amorphous Ge24S76 by ML-r²SCAN+rVV10 (remark: a learned potential made the glass) → Young's modulus 12 GPa
TiO2-Bi2O3-GeO2 glass (18.7 mol% GeO2 and 17 mol% Bi2O3, balance TiO2) by ML-r²SCAN+rVV10 (remark: a learned potential made the glass) → Young's modulus 84 GPa
ZrO2-Nb2O5 glass (28.2 mol% Nb2O5, balance ZrO2) by ML-r²SCAN+rVV10 (remark: a learned potential made the glass) → Young's modulus 109 GPa
S48Ge42Te10 glass by ML-r²SCAN+rVV10 (remark: a learned potential made the glass) → Young's modulus 26 GPa
Hf0.38Al0.29Sc0.21W0.12O1.31N0.37 glass by ML-r²SCAN+rVV10 (remark: a learned potential made the glass) → Young's modulus 143 GPa
amorphous Sn58Ta29In13 oxide by ML-r²SCAN+rVV10 (remark: a learned potential made the glass) → Young's modulus 116 GPa
Ge68Sb29S3 glass by ML-r²SCAN+rVV10 (remark: a learned potential made the glass) → Young's modulus 57 GPa
S37As29In18Se16 glass by ML-r²SCAN+rVV10 (remark: a learned potential made the glass) → Young's modulus 26 GPa
SiO2-GeO2-Al2O3-ZrO2 glass (28.2 mol% GeO2, 13.6 mol% ZrO2 and 13 mol% Al2O3, balance SiO2) by ML-r²SCAN+rVV10 (remark: a learned potential made the glass) → Young's modulus 71 GPa
WO3-doped HfO2 glass (8 mol% WO3) by ML-r²SCAN+rVV10 (remark: a learned potential made the glass) → Young's modulus 133 GPa
glassy Fe59P25C11Ni5 by ML-DFT (r2SCAN) (remark: a learned potential made the glass; the modulus is about 15% above a fully relaxed glass's) → Young's modulus 154 GPa
Si0.54C0.08N0.25H0.13 glass (2.771 g/cc) by ML-r²SCAN+rVV10 (remark: a learned potential made the glass) → Young's modulus 186 GPa
S40Te25Sb23Se12 glass by ML-r²SCAN+rVV10 (remark: a learned potential made the glass) → Young's modulus 19 GPa
TeO2-HfO2-Ta2O5 glass (40 mol% HfO2 and 11.1 mol% Ta2O5, balance TeO2) by ML-r²SCAN+rVV10 (remark: a learned potential made the glass) → Young's modulus 74 GPa
Te55Ge32Se13 glass by ML-r²SCAN+rVV10 (remark: a learned potential made the glass) → Young's modulus 21 GPa
Si41Al27W21H11 glass (2.848 g/cc) by ML-r²SCAN+rVV10 (remark: a learned potential made the glass) → Young's modulus 191 GPa
amorphous Hf59Mo41 oxynitride with 40% N by ML-r²SCAN+rVV10 (remark: a learned potential made the glass) → Young's modulus 144 GPa
amorphous Ge33Ga31Se36 by ML-r²SCAN+rVV10 (remark: a learned potential made the glass) → Young's modulus 59 GPa
amorphous S88Al12 oxynitride with 81% N by ML-r²SCAN+rVV10 (remark: a learned potential made the glass) → Young's modulus 83 GPa
Te70Sb21Ge9 glass by ML-r²SCAN+rVV10 (remark: a learned potential made the glass) → Young's modulus 21 GPa
Al0.85Zr0.15O0.91N0.45 glass by ML-r²SCAN+rVV10 (remark: a learned potential made the glass) → Young's modulus 175 GPa
SiO2-Li2O-SrO-ZrO2 glass (18.4 mol% SrO, 17.2 mol% ZrO2 and 14.9 mol% Li2O, balance SiO2) by ML-r²SCAN+rVV10 (remark: a learned potential made the glass) → Young's modulus 74 GPa
Al2O3-WO3 glass (36.1 mol% Al2O3, balance WO3) by ML-r²SCAN+rVV10 (remark: a learned potential made the glass) → Young's modulus 62 GPa
Te82As14Sb4 glass by ML-r²SCAN+rVV10 (remark: a learned potential made the glass) → Young's modulus 19 GPa